CsBaNbS4 in P21/m
functional: ML-r2SCAN+rVV10
average linear thermal expansion coefficient at room temperature: 22.3 ×10⁻⁶ K⁻¹

LaTmMgMn7Ge8 in R3m
functional: ML-DFT (r2SCAN)
average linear thermal expansion coefficient at room temperature: 15.9 ×10⁻⁶ K⁻¹

Ga$_4$Li$_4$Zr$_3$ in Imma
functional: ML-r2SCAN, quasi-harmonic to first order
direction-averaged linear expansion coefficient α$_L$(300 K) computed with the r2SCAN functional: 15.0 ×10⁻⁶ K⁻¹

Ti2Ge in P-62m
functional: ML-r2SCAN+rVV10, quasi-harmonic to first order
direction-averaged linear expansion coefficient α$_L$(300 K) computed with the r2SCAN functional: 8.2 ×10⁻⁶ K⁻¹

Ni$_3$RhSi$_8$ in Pm$\bar{3}$m
functional: ML-r2SCAN, quasi-harmonic to first order
direction-averaged linear expansion coefficient α$_L$(300 K) computed with the r2SCAN functional: 9.1 ×10⁻⁶ K⁻¹

Cu$_7$SmO$_{12}$ in Im$\bar{3}$
functional: ML-DFT (r2SCAN)
average linear thermal expansion coefficient at room temperature: 8.0 ×10⁻⁶ K⁻¹

GaBeBO$_4$ in I2$_1$2$_1$2$_1$
functional: ML-r2SCAN, quasi-harmonic to first order
direction-averaged linear expansion coefficient α$_L$(300 K) computed with the r2SCAN functional: 3.5 ×10⁻⁶ K⁻¹

K$_4$Ge$_3$Si$_{20}$ in Pm$\bar{3}$n
functional: ML-r2SCAN, quasi-harmonic to first order
direction-averaged linear expansion coefficient α$_L$(300 K) computed with the r2SCAN functional: 7.8 ×10⁻⁶ K⁻¹

CdRh$_3$C in Pm$\bar{3}$m
functional: ML-r2SCAN, quasi-harmonic to first order
direction-averaged linear expansion coefficient α$_L$(300 K) computed with the r2SCAN functional: 9.2 ×10⁻⁶ K⁻¹

B$_3$Te$_4$ in C2/m
functional: ML-DFT (r2SCAN)
average linear thermal expansion coefficient at room temperature: 11.5 ×10⁻⁶ K⁻¹

Sr$_2$GeS$_4$ in P2$_1$/c
functional: ML-r2SCAN, quasi-harmonic to first order
direction-averaged linear expansion coefficient α$_L$(300 K) computed with the r2SCAN functional: 17.2 ×10⁻⁶ K⁻¹

BaSi$_2$TeO$_8$ in R$\bar{3}$
functional: ML-r2SCAN, quasi-harmonic to first order
direction-averaged linear expansion coefficient α$_L$(300 K) computed with the r2SCAN functional: 6.8 ×10⁻⁶ K⁻¹

RaPo in P6$_3$/mmc
functional: ML-DFT (r2SCAN)
average linear thermal expansion coefficient at room temperature: 16.5 ×10⁻⁶ K⁻¹

ZnAc$_2$BaTe$_5$ in I4/mcm
functional: ML-DFT (r2SCAN)
average linear thermal expansion coefficient at room temperature: 18.5 ×10⁻⁶ K⁻¹

TaNb$_4$Si$_2$NiB$_2$ in Cmcm
functional: ML-r2SCAN, quasi-harmonic to first order
direction-averaged linear expansion coefficient α$_L$(300 K) computed with the r2SCAN functional: 6.2 ×10⁻⁶ K⁻¹

LiNb3O8 in P21/c
functional: ML-r2SCAN, quasi-harmonic to first order
direction-averaged linear expansion coefficient α$_L$(300 K) computed with the r2SCAN functional: 10.3 ×10⁻⁶ K⁻¹

Ti$_{25}$Zr$_3$KN$_{30}$ in R$\bar{3}$m
functional: ML-r2SCAN, quasi-harmonic to first order
direction-averaged linear expansion coefficient α$_L$(300 K) computed with the r2SCAN functional: 8.3 ×10⁻⁶ K⁻¹

Sn$_3$CdSe$_7$ in R$\bar{3}$
functional: ML-r2SCAN+rVV10
average linear thermal expansion coefficient at room temperature: 11.1 ×10⁻⁶ K⁻¹

Pd9Ru2Au in P4/mmm
functional: ML-DFT (r2SCAN)
average linear thermal expansion coefficient at room temperature: 11.7 ×10⁻⁶ K⁻¹

ZrSi$_2$S$_6$ in P2$_1$2$_1$2$_1$
functional: ML-DFT (r2SCAN)
average linear thermal expansion coefficient at room temperature: 12.1 ×10⁻⁶ K⁻¹

K2BiNbO6 in P23
functional: ML-DFT (r2SCAN)
average linear thermal expansion coefficient at room temperature: 13.9 ×10⁻⁶ K⁻¹

CeLuPaO6 in Imm2
functional: ML-r2SCAN, quasi-harmonic to first order
direction-averaged linear expansion coefficient α$_L$(300 K) computed with the r2SCAN functional: 9.4 ×10⁻⁶ K⁻¹

RhCu$_2$ in Cmcm
functional: ML-r2SCAN, quasi-harmonic to first order
direction-averaged linear expansion coefficient α$_L$(300 K) computed with the r2SCAN functional: 12.4 ×10⁻⁶ K⁻¹

Hf11Al3Ru3N6 in P63/mmc
functional: ML-r2SCAN+rVV10, quasi-harmonic to first order
direction-averaged linear expansion coefficient α$_L$(300 K) computed with the r2SCAN functional: 6.8 ×10⁻⁶ K⁻¹